Predictions of a model fitted to DFT for possibly hypothetical materials

With an ML model of a dielectric-dependent hybrid with spin–orbit coupling, we obtain for NaSbO3/Sr0.5Pb0.5TiO3 (substrate: LaAl0.5Ga0.5O3(001)) (remark: this method failed a lab check) a conduction band discontinuity ΔE_c (positive if higher in Sr0.5Pb0.5TiO3) of 0.9 eV. Calculations on the (41-50) surface of Sr2Sc12Sn7 (space group P-6) with ML-r2SCAN yield a surface energy of 1.1 J m-2. Calculations on the (101) facet of Ba7BiCu4Ir4O24 (space group P4_2) with ML-r2SCAN+U yield a surface energy of 0.8 J m-2. With ML-r2SCAN+rVV10 with HSE06 band edges, we obtain for the wurtz-stannite Cu2ZnSiS4(010)/GeZr(111) (Fm-3m) heterointerface a valence band discontinuity ΔE_v (positive if higher in Cu2ZnSiS4) of -1.1 eV. Calculations on a-MgO0.51N0.33 with ML-r2SCAN+rVV10 (remark: a learned potential made the glass) yield a mass density (ρ) of 2.8 g cm⁻³. With ML-r2SCAN, we obtain for Ba4Li3Ag3B12O24F2 (space group P1) (remark: without LO-TO splitting) a highest optical phonon frequency at Γ of 1459 cm-1. With ML-r2SCAN, we obtain for Li2BeGeSe4 (space group I-4) a static dielectric constant ε_0 of 8. With ML-r2SCAN, we obtain for paired Ca-on-Zn and Zn-on-Ca antisites in Ca4ZnO5 (space group I4) (charge: 0) a defect formation energy E_form of a closely spaced antisite pair of -0.1 eV. With ML-r2SCAN+rVV10, we obtain for a-Se95Ga5 (remark: a learned potential made the glass) a mass density (ρ) of 4.2 g cm⁻³. Calculations on amorphous Ge11Sn7Te49Se33 with ML-r2SCAN with HSE06's shift (remark: a learned potential made the glass; this method failed a lab check) yield a predicted Tauc gap of 0.7 eV. Calculations on the (102) facet of SnBrF (space group P2_12_12_1) with ML-r2SCAN yield an E_vac − E_VBM of 6.4 eV. With ML-HSE06, we obtain for Si on Ga's site in InGaN2 (space group Pmc21) (remark: further charges may be stable) an E(0/1+) - E_VBM of 1.6 eV. Calculations on Ac2Sb3O9H3 (space group C2) with ML-r2SCAN (remark: without LO-TO splitting) yield a highest optical phonon frequency at Γ of 3707 cm-1. Calculations on a F substitutional on O in Mg6TiO8 (space group Fm-3m) with ML-r2SCAN with HSE06 band edges (remark: further charges may be stable) yield an E(0/1+) - E_VBM of 4.5 eV. With ML-r2SCAN+U, we obtain for Na2TlCrF8 (space group Cmmm) (at T = 300 K) an isotopically pure κ_ph of 2.2 W/(m·K). Calculations on InSn2Sb (space group R3m) with ML-r2SCAN+rVV10 yield an E_form of 0.0 eV per atom.